Surrogate-model predictions for real and hypothetical materials (not simulated directly):

1. amorphous Hf53Ge28Te19: ML-r2SCAN (remark: a learned potential made the glass) static dielectric constant 19
2. Ti20Ga5Ir2C3N10 (space group #1): ML-r2SCAN plasma frequency 2.1 eV
3. CaCN2(01-12) (R-3m)/Bi2Te3(0001) (R-3m) interface: ML-r2SCAN+rVV10 with HSE06 band edges valence offset (film less substrate) -0.2 eV
4. TiO(SeO3) (space group #7): ML-r2SCAN+rVV10 electron effective mass 2.4 electron masses
5. Y2NiTi2 (space group #71): ML-r2SCAN plasma frequency 2.3 eV
6. non-crystalline B35Co59Si6: ML-r2SCAN (remark: a learned potential made the glass) density 7.6 g/cm³
7. non-crystalline Ge6Si23Te71: ML-r2SCAN+rVV10 (remark: a learned potential made the glass) Young's modulus 17 GPa
8. Bi(0001) bonded to CoO-terminated PtCoO2(01−11): ML-r2SCAN+rVV10 (remark: this method failed a lab check) work of separation 1.2 J/m²
9. Na2S (space group P63/mmc), S and Na on each other's sites, charge: 0: ML-r2SCAN+rVV10 energy to exchange two nearby atoms 4.2 eV
10. NaCl(100) (Fm-3m)/Rb2P3(111) (Fmmm) junction: ML-r2SCAN+rVV10 (remark: this method failed a lab check) work of separation 0.2 J/m²
11. amorphous Se65Al25Ti10 oxynitride with 37% N: ML-r2SCAN (remark: a learned potential made the glass) formation energy -1.5 eV/atom
12. Y6NbB12 (space group #148), Nb–Y antisite pair, charge: 0: ML-r2SCAN energy to exchange two nearby atoms 1.9 eV